Machine-learning estimates, not calculations

Formula  Method  Remark  Result
Ru(0001)/TiSi(110) (FeB structure) interface  ML-estimated r2SCAN+rVV10  this method has passed no lab check, and failed one on pairs that react  ideal work of separation (W_sep) 4.26 J/m2
film of cubic ScPtSb(110) on orthorhombic perovskite GdGaO3(001)  ML-estimated r2SCAN+rVV10  -  separation work 1.57 J/m2
Pm-3m Ba3SnO(110) on R-3c LaCuO3(10-14)  ML-estimated r2SCAN+rVV10  -  separation work 1.82 J/m2
Na(110) on Al-ended Ta2AlC(0001) (211 MAX structure)  ML-estimated r2SCAN+rVV10  this method has passed no lab check, and failed one on pairs that react  ideal work of separation (W_sep) 1.16 J/m2
film of hexagonal Ho(10-10) on monoclinic HfZrO4(001) [ferroelectric hafnia (100)]  ML-estimated r2SCAN+rVV10  this method failed a lab check: work of separation  separation work 2.45 J/m2
film of TiSi2(001) [Cmcm] on CsCl-type HoMg(100)  ML-estimated r2SCAN+rVV10  -  separation work 2.66 J/m2
film of tetragonal FePt(101) on hexagonal SrPd5(11-21)  ML-estimated r2SCAN+rVV10  -  separation work 2.86 J/m2
Mg(0001)/KTaO3(110) (cubic perovskite structure) interface  ML-estimated r2SCAN+rVV10  this method failed a lab check: a work of adhesion's change between two substrates  ideal work of separation (W_sep) 0.96 J/m2
film of hexagonal LaGa2(10-12) on kesterite-type Cu2ZnGeTe4(001)  ML-estimated r2SCAN+rVV10  this method failed a lab check: work of separation  separation work 2.23 J/m2
film of δ-TaNi3(001) on A15 W(110)  ML-estimated r2SCAN+rVV10  -  separation work 5.03 J/m2
film of cubic MgSe(100) on tetragonal BaSrTi2O6(110) [perovskite (100)]  ML-estimated r2SCAN+rVV10  -  separation work 0.95 J/m2
film of cubic YB12(111) on cubic Ge(111)  ML-estimated r2SCAN+rVV10  this method failed a lab check: work of separation  separation work 2.3 J/m2
film of NiAs-type RhTe(10-10) on hexagonal Cd(10-11)  ML-estimated r2SCAN+rVV10  -  separation work 1.16 J/m2
film of cubic ScSe(100) on tetragonal Mn2Au(001)  ML-estimated r2SCAN+rVV10  -  separation work 1.59 J/m2
P4/mmm TiAl(101) on P42/m La2Pd2O5(110)  ML-estimated r2SCAN+rVV10  this method failed a lab check: work of separation  separation work 2.98 J/m2
Fddd TiSi2(010) on P63/mmc MoSe2(0001)  ML-estimated r2SCAN+rVV10  this method failed a lab check: work of separation  separation work 0.48 J/m2
Fe(110)/Ta-terminated Ta2AlC(0001) (211 MAX structure) interface  ML-estimated r2SCAN+rVV10  this method has passed no lab check, and failed one on pairs that react  ideal work of separation (W_sep) 5.1 J/m2
film of orthorhombic Cu3Sn(021) on tetragonal MoSi2(101)  ML-estimated r2SCAN+rVV10  -  separation work 2.62 J/m2
film of tetragonal FePd(101) on tetragonal Cu2S(102)  ML-estimated r2SCAN+rVV10  this method failed a lab check: work of separation  separation work 1.63 J/m2
film of body-centered cubic Ta(100) on cubic TaN(100)  ML-estimated r2SCAN+rVV10  -  separation work 2.9 J/m2
film of δ-TaNi3(001) on fcc Cu(100)  ML-estimated r2SCAN+rVV10  -  separation work 3.91 J/m2
P63/mmc Dy(0001) on Fm-3m Al(100)  ML-estimated r2SCAN+rVV10  -  separation work 2.6 J/m2
film of delafossite PtCoO2(11-20) on tetragonal Sn(101)  ML-estimated r2SCAN+rVV10  -  separation work 2.13 J/m2
film of TiO2(101) [I41/amd] on rhombohedral Cs2O(0001)  ML-estimated r2SCAN+rVV10  -  separation work 0.45 J/m2